Output of a DFT surrogate for materials that may not exist.

compound  functional  remark  ideal work of separation (W_sep) [J m⁻²]
cubic AlP(111)A covered by cubic ScN(100)  ML-r²SCAN+rVV10  this method failed a lab check  1.5
trigonal Er2O2Se(0001) covered by cubic Ir(111)  ML-r²SCAN+rVV10  this method failed a lab check  1.6
orthorhombic Ag2O3(010) covered by cubic Cs(110)  ML-r²SCAN+rVV10  this method failed a lab check  3.4
orthorhombic Zn2SnO4(100) [spinel (110)] covered by cubic Mg2Ge(110), coincidence cell 2  ML-r²SCAN+rVV10  this method failed a lab check  2.1
trigonal SiO2(10-11) covered by cubic Ti3AlC(110), coincidence cell 2  ML-r²SCAN+rVV10  this method failed a lab check  3.5
cubic Ge(100) covered by tetragonal HfO2(001), coincidence cell 4  ML-r²SCAN+rVV10  this method failed a lab check  0.8
cubic Bi12SiO20(110) covered by cubic HfO2(110)  ML-r²SCAN+rVV10  this method failed a lab check  1.6
Pm-3m NiAl(110) on Pm-3m SrTiO3(100)  ML-r²SCAN+rVV10  this method failed a lab check  1.4